Surrogate-model predictions for materials that may not exist

V3Cr2Ga3 (space group C2/m) by ML-r2SCAN meta-GGA -> E_coh with spin-orbit coupling 3.86 eV/atom
orthorhombic Sr2Pd6Sb3 (space group Ccce) by ML-r2SCAN meta-GGA -> E_coh with spin-orbit coupling 3.97 eV/atom
trigonal Rb2OsBr4F2 (space group P-3) by ML-r2SCAN+rVV10 -> E_coh with spin-orbit coupling 3.42 eV/atom
Tl8HfMo6O24 (space group C2/m) by ML-r2SCAN meta-GGA -> E_coh with spin-orbit coupling 5.00 eV/atom
orthorhombic Ge2O5 (space group Pmmn) by ML-r2SCAN meta-GGA -> E_coh with spin-orbit coupling 4.45 eV/atom
La3Pd4Ga2 (space group C2/m) by ML-r2SCAN meta-GGA -> E_coh with spin-orbit coupling 4.59 eV/atom
Na2TlYBr6 (space group R3) by ML-r2SCAN+rVV10 -> E_coh with spin-orbit coupling 3.37 eV/atom
trigonal SmAl2Te2Os2Rh3 (space group P3) by ML-r2SCAN meta-GGA -> E_coh with spin-orbit coupling 5.18 eV/atom
monoclinic Ni2PtO4 (space group C2/m) by ML-r2SCAN meta-GGA -> E_coh with spin-orbit coupling 4.56 eV/atom
orthorhombic ScZnAlSn (space group Pmmm) by ML-r2SCAN meta-GGA -> E_coh with spin-orbit coupling 3.35 eV/atom
rhombohedral FrNpBr6 (space group R-3m) by ML-r2SCAN+rVV10 -> E_coh with spin-orbit coupling 3.16 eV/atom
monoclinic KLiSiSe3 (space group C2/m) by ML-r2SCAN+rVV10 -> E_coh with spin-orbit coupling 3.58 eV/atom
orthorhombic SiPd2Te2 (space group Ibam) by ML-r2SCAN meta-GGA -> E_coh with spin-orbit coupling 3.66 eV/atom
AgHg2InS4 (space group I-42m) by ML-r2SCAN+rVV10 -> E_coh with spin-orbit coupling 2.80 eV/atom
Zr5Mn2Nb8V5 (space group R-3m) by ML-r2SCAN meta-GGA -> E_coh with spin-orbit coupling 5.42 eV/atom
orthorhombic Ru63Rh (space group Fmm2) by ML-r2SCAN meta-GGA -> E_coh with spin-orbit coupling 6.10 eV/atom
Ti6CrCu2Pd27Pt4 (space group P4/mmm) by ML-r2SCAN meta-GGA -> E_coh with spin-orbit coupling 4.76 eV/atom
triclinic Ca3Ag2Hg6F22 (space group P-1) by ML-r2SCAN meta-GGA -> E_coh with spin-orbit coupling 3.29 eV/atom
monoclinic Sn2Li2SbO4 (space group C2/m) by ML-r2SCAN meta-GGA -> E_coh with spin-orbit coupling 4.12 eV/atom
Zr8IrCu2 (space group C2/m) by ML-r2SCAN meta-GGA -> E_coh with spin-orbit coupling 5.58 eV/atom
Mn3Bi10Te7 (space group F-43m) by ML-r2SCAN meta-GGA -> E_coh with spin-orbit coupling 2.21 eV/atom
orthorhombic ScGa2 (space group Cmcm) by ML-r2SCAN meta-GGA -> E_coh with spin-orbit coupling 3.78 eV/atom
orthorhombic Ag5Au6Ge (space group Amm2) by ML-r2SCAN meta-GGA -> E_coh with spin-orbit coupling 3.31 eV/atom
tetragonal VNi3Zn2 (space group P4/mmm) by ML-r2SCAN meta-GGA -> E_coh with spin-orbit coupling 3.85 eV/atom
Sc3InAl2 (space group R3) by ML-r2SCAN meta-GGA -> E_coh with spin-orbit coupling 4.01 eV/atom
tetragonal NiCu5In2 (space group P4/mmm) by ML-r2SCAN meta-GGA -> E_coh with spin-orbit coupling 3.57 eV/atom
Ga8As3Bi2 (space group C2/m) by ML-r2SCAN meta-GGA -> E_coh with spin-orbit coupling 2.69 eV/atom
Y3Ni4In4 (space group Immm) by ML-r2SCAN meta-GGA -> E_coh with spin-orbit coupling 4.00 eV/atom
hexagonal Bi2Zr3O9 (space group P63/m) by ML-r2SCAN meta-GGA -> E_coh with spin-orbit coupling 6.02 eV/atom
GaPt3Sr2 (space group Cmmm) by ML-r2SCAN meta-GGA -> E_coh with spin-orbit coupling 4.45 eV/atom
tetragonal Y2NiSb2 (space group I-42d) by ML-r2SCAN+rVV10 -> E_coh with spin-orbit coupling 4.87 eV/atom
monoclinic Ba3RhSn3 (space group C2/m) by ML-r2SCAN meta-GGA -> E_coh with spin-orbit coupling 3.62 eV/atom